NbNO4 in No. 8
functional: ML-r2SCAN+rVV10 shifted to the HSE06 gap
ideal solar cell efficiency η (thickness L = 0.5 μm, direct absorption): 0.3 %

C12H20BGeSi in No. 4
functional: ML-r2SCAN+rVV10 shifted to the HSE06 gap
ideal solar cell efficiency η (thickness L = 0.5 μm, direct absorption): 0.1 %

Na3In2RePbO10 in No. 164
functional: ML-r2SCAN shifted to the HSE06 gap
ideal solar cell efficiency η (thickness L = 0.5 μm, direct absorption): 4.7 %

RaLi2SnS4 in No. 23
functional: ML-r2SCAN+rVV10 shifted to the HSE06 gap
ideal solar cell efficiency η (thickness L = 0.5 μm, direct absorption): 0.2 %

Ga2CrFeO6 in No. 146
functional: ML-r2SCAN+U shifted to the HSE06 gap
ideal solar cell efficiency η (thickness L = 0.5 μm, direct absorption): 0.9 %

FrBH2 in No. 63
functional: ML-r2SCAN shifted to the HSE06 gap
ideal solar cell efficiency η (thickness L = 0.5 μm, direct absorption): 13.7 %

C8H7N3O3 in No. 5
functional: ML-r2SCAN shifted to the HSE06 gap
ideal solar cell efficiency η (thickness L = 0.5 μm, direct absorption): 4.9 %

Mg2FeGaAl2O8 in No. 44
functional: ML-r2SCAN+U shifted to the HSE06 gap
ideal solar cell efficiency η (thickness L = 0.5 μm, direct absorption): 0.2 %

CrVF6 in No. 2
functional: ML-r2SCAN+U shifted to the HSE06 gap
ideal solar cell efficiency η (thickness L = 0.5 μm, direct absorption): 1.5 %

CsK2Ag3Sb2 in No. 166
functional: ML-r2SCAN+rVV10 shifted to the HSE06 gap
ideal solar cell efficiency η (thickness L = 0.5 μm, direct absorption): 27.0 %

AuAl(SO4)2 in No. 12
functional: ML-r2SCAN shifted to the HSE06 gap
ideal solar cell efficiency η (thickness L = 0.5 μm, direct absorption): 0.0 %

C22H32Se4 in P-1
functional: ML-r2SCAN+rVV10 shifted to the HSE06 gap
ideal solar cell efficiency η (thickness L = 0.5 μm, direct absorption): 0.2 %